the β-Al1.25In0.25Ga0.5O3/β-Al0.5Ga1.5O3 heterojunction (substrate: β-Al0.5In0.25Ga1.25O3(010)) was studied in an ML model of a dielectric-dependent hybrid+SOC (remark: this method failed a lab check), where its CBO (β-Al0.5Ga1.5O3 − β-Al1.25In0.25Ga0.5O3) equals -0.27 eV.
β-Al0.5In0.25Ga1.25O3/β-Al0.5Ga1.5O3 on β-AlGaO3(010) was studied in an ML model of a dielectric-dependent hybrid+SOC (remark: this method failed a lab check), where its CBO (β-Al0.5Ga1.5O3 − β-Al0.5In0.25Ga1.25O3) equals 0.33 eV.